Machine-learning estimates, not calculations

4H-silicon carbide, Vac_{Si}-mediated Zn_{Si} diffusion, charge state +2 / surrogate r²SCAN / migration barrier 4.41 eV
diamond cubic silicon [Fd-3m], Sn-K pair (Sn_{Si}–K_{Si}) / estimated HSE (remark: shallow levels aren't counted) / acceptor level (0/-) below Ec 0.44 eV
monoclinic hafnia [P21/c], Zr-Be pair (Zr_{Hf}–Be_{Hf}) / estimated HSE (remark: shallow levels aren't counted) / transition level (0/2-) above Ev 1.4 eV
magnesia [Fm-3m], Li-Ti pair (Li_{i}–Ti_{Mg}) / ML-predicted HSE / binding energy ((Ti_{Mg}–Li_{i})^{+} formed from Ti_{Mg}^{0} + Li_{i}^{+}, positive means attraction) 0.24 eV
c-boron nitride, Ta-Mg pair (Ta_{B}–Mg_{B}) / ML-estimated HSE (remark: shallow levels aren't counted) / donor level (+/0) above Ev 3.91 eV
sinoite (disilicon dinitride oxide), Cu-Ga pair (Cu_{i}–Ga_{N}) / ML-predicted HSE (remark: shallow levels aren't counted) / donor level (+/0) above Ev 3.01 eV
hexagonal lanthana, Se_{i} migration, charge state 0 / ML-r²SCAN / migration barrier 0.83 eV
zinc-blende GaAs [F-43m], Cl on As's site next to interstitial vanadium (V, which isn't a vacancy) / ML-predicted HSE / binding energy ((Cl_{As}–vanadium_{i})^{3+} formed from Cl_{As}^{2+} + vanadium_{i}^{+}, positive means attraction) -0.33 eV
β-Ga2O3 [C2/m], interstitial H next to interstitial vanadium (V, which isn't a vacancy) / ML-HSE (remark: shallow levels aren't counted) / transition level (4+/3+) above Ev 1.64 eV
zinc-blende boron arsenide, Hf_{i} migration, charge state +2 / ML-predicted r²SCAN / migration barrier 2.36 eV
monoclinic zirconium dioxide [P21/c], O-Li pair (O_{i}–Li_{Zr}) / ML-predicted HSE (remark: shallow levels aren't counted) / donor level (+/0) above Ev 1.19 eV
wurtzite aluminum nitride [P63mc], Sn-Ge pair (Sn_{Al}–Ge_{Al}) / ML-predicted HSE / binding energy (neutral defects, positive means attraction) 1.58 eV
wurtzite gallium(III) nitride, W-P pair (W_{Ga}–P_{Ga}) / surrogate HSE / binding energy (Fermi energy at the valence band edge, positive means attraction) -2.36 eV
HfSiO4 [I41/amd], Ti on Hf's site next to interstitial N / ML-predicted HSE (remark: shallow levels aren't counted) / acceptor level (0/-) above Ev 3.04 eV
ZB indium(III) phosphide, O-B pair (O_{P}–B_{In}) / estimated HSE / binding energy ((B_{In}–O_{P})^{+} formed from B_{In}^{0} + O_{P}^{+}, positive means attraction) 0.44 eV
alpha-quartz SiO2 [P3221], P on Si's site next to interstitial K / estimated HSE / binding energy (Fermi energy at mid-gap, positive means attraction) -1.16 eV
alpha-Al2O3 [R-3c], Ca on Al's site next to Sr on Al's site / ML-estimated HSE (remark: shallow levels aren't counted) / double acceptor level (-/2-) above Ev 1.93 eV
α-quartz germania, Cr-Be pair (Cr_{i}–Be_{Ge}) / surrogate HSE / binding energy ((Be_{Ge}–Cr_{i})^{0} formed from Be_{Ge}^{2-} + Cr_{i}^{2+}, positive means attraction) 4.42 eV
HfZrO4 [Pc], Sc on Hf's site next to Si on Zr's site, an ordered alloy / ML-estimated HSE (remark: shallow levels aren't counted) / donor level (+/0) above Ev 0.75 eV
cubic Sc2O3 [Ia-3], Ba on Sc's site next to O on Sc's site / ML-predicted HSE (remark: shallow levels aren't counted) / donor level (+/0) above Ev 1.26 eV
β-silicon nitride, Cd-B pair (Cd_{Si}–B_{Si}) / ML-predicted HSE / binding energy ((B_{Si}–Cd_{Si})^{2-} formed from B_{Si}^{-} + Cd_{Si}^{-}, positive means attraction) 0.08 eV
SiGe [F-43m], Cu migration by the interstitial mechanism, ordered zinc-blende, charge -1 / estimated r²SCAN / migration barrier 0.61 eV
B4 zinc(II) oxide, C-C pair (C_{Zn}–C_{Zn}) / surrogate HSE / binding energy ((C_{Zn}–C_{Zn})^{0} formed from C_{Zn}^{0} + C_{Zn}^{0}, positive means attraction) 2.59 eV
calcium fluoride [Fm-3m], H-P pair (H_{i}–P_{F}) / ML-HSE / binding energy ((P_{F}–H_{i})^{3-} formed from P_{F}^{2-} + H_{i}^{-}, positive means attraction) -0.55 eV
CuAu-type In0.5Ga0.5As, S-Na pair (S_{As}–Na_{In}), alloy with ordered site occupancy / ML-predicted HSE / binding energy (Fermi energy at mid-gap, positive means attraction) 1.08 eV
BeO [P63mc], Ta migration by the interstitial mechanism, wurtzite, charge +3 / ML-predicted r²SCAN / migration barrier 2.27 eV
rutile stannic oxide, W_{i} migration, charge state +4 / ML-predicted HSE / migration barrier 1.6 eV
rhombohedral LAO [R-3c], Si-Re pair (Si_{Al}–Re_{La}) / estimated HSE / binding energy ((Re_{La}–Si_{Al})^{5+} formed from Re_{La}^{4+} + Si_{Al}^{+}, positive means attraction) -0.27 eV